Machine-learning estimates, not calculations

{"formula": "Al3Sc(111) on a LiTaO3(11−20) substrate", "xc": "ML-estimated r²SCAN+rVV10", "remark": "this method failed a lab check: a work of adhesion's change between two substrates", "separation work [J m⁻²]": 1.54}
{"formula": "Fe(110) on a Pd2Si(10−11) substrate", "xc": "ML-estimated r²SCAN+rVV10", "remark": "this method has passed no lab check, and failed one on pairs that react", "separation work [J m⁻²]": 3.3}
{"formula": "HgPo(110) grown on TaSe3(10-1)", "xc": "ML-estimated r²SCAN+rVV10", "ideal work of separation (W_sep) [J m⁻²]": 0.34}
{"formula": "bcc W(110) grown on CrB(021)", "xc": "ML-estimated r²SCAN+rVV10", "ideal work of separation (W_sep) [J m⁻²]": 6.19}
{"formula": "NiAs(10-11) grown on FeB(001)", "xc": "ML-estimated r²SCAN+rVV10", "ideal work of separation (W_sep) [J m⁻²]": 2.78}
{"formula": "Pa-3 ZnSe2(110) on F-43m CuI(110)", "xc": "ML-estimated r²SCAN+rVV10", "ideal work of separation (W_sep) [J m⁻²]": 0.51}
{"formula": "SrHg(110) grown on LaInO3(110)", "xc": "ML-estimated r²SCAN+rVV10", "remark": "this method failed a lab check: work of separation", "ideal work of separation (W_sep) [J m⁻²]": 1.69}
{"formula": "ZrPtGe(100) grown on Ag2ZnSnS4(001)", "xc": "ML-estimated r²SCAN+rVV10", "remark": "this method failed a lab check: work of separation", "ideal work of separation (W_sep) [J m⁻²]": 3.25}
{"formula": "Pnnm Pd2B(110) on Pnnm PtGe2(010)", "xc": "ML-estimated r²SCAN+rVV10", "ideal work of separation (W_sep) [J m⁻²]": 2.02}
{"formula": "ZrC(100) grown on Cu(110)", "xc": "ML-estimated r²SCAN+rVV10", "ideal work of separation (W_sep) [J m⁻²]": 2.38}
{"formula": "Rh(111) grown on ZrTe(10-11)", "xc": "ML-estimated r²SCAN+rVV10", "ideal work of separation (W_sep) [J m⁻²]": 3.76}
{"formula": "Fe2B(101) grown on TaNi3(001)", "xc": "ML-estimated r²SCAN+rVV10", "ideal work of separation (W_sep) [J m⁻²]": 4.3}
{"formula": "Pmmn Cu3Al(001) on Pmc21 AlInN2(110) [wurtzite (10-10)]", "xc": "ML-estimated r²SCAN+rVV10", "remark": "this method failed a lab check: work of separation", "ideal work of separation (W_sep) [J m⁻²]": 1.93}
{"formula": "Al(001) on a MoSi2(110) substrate", "xc": "ML-estimated r²SCAN+rVV10", "remark": "this method has passed no lab check, and failed one on pairs that react", "separation work [J m⁻²]": 2.57}
{"formula": "NbO(100) grown on TaB2(10-11)", "xc": "ML-estimated r²SCAN+rVV10", "ideal work of separation (W_sep) [J m⁻²]": 3.69}
{"formula": "MoP(10-11) grown on ZnO(0001)A", "xc": "ML-estimated r²SCAN+rVV10", "remark": "this method failed a lab check: work of separation", "ideal work of separation (W_sep) [J m⁻²]": 2.26}
{"formula": "IrO2(101) grown on Lu2Si2O7(010)", "xc": "ML-estimated r²SCAN+rVV10", "remark": "this method failed a lab check: work of separation", "ideal work of separation (W_sep) [J m⁻²]": 1.11}
{"formula": "CuTe(001) grown on AlP(110)", "xc": "ML-estimated r²SCAN+rVV10", "remark": "this method failed a lab check: work of separation", "ideal work of separation (W_sep) [J m⁻²]": 0.26}
{"formula": "FeRh(100) grown on V3B4(001)", "xc": "ML-estimated r²SCAN+rVV10", "ideal work of separation (W_sep) [J m⁻²]": 6.86}
{"formula": "NbRh3(110) grown on Ti8Se3(001)", "xc": "ML-estimated r²SCAN+rVV10", "ideal work of separation (W_sep) [J m⁻²]": 4.25}
{"formula": "BaHI(001) grown on AgI(110)", "xc": "ML-estimated r²SCAN+rVV10", "ideal work of separation (W_sep) [J m⁻²]": 0.19}
{"formula": "Li(100) grown on MgPd(110)", "xc": "ML-estimated r²SCAN+rVV10", "ideal work of separation (W_sep) [J m⁻²]": 1.59}
{"formula": "Pnma GdScO3(100) on Fm-3m Rb2Se(110)", "xc": "ML-estimated r²SCAN+rVV10", "ideal work of separation (W_sep) [J m⁻²]": 0.85}
{"formula": "P42/nmc HfO2(100) on I4/mmm KrF2(112)", "xc": "ML-estimated r²SCAN+rVV10", "ideal work of separation (W_sep) [J m⁻²]": 0.87}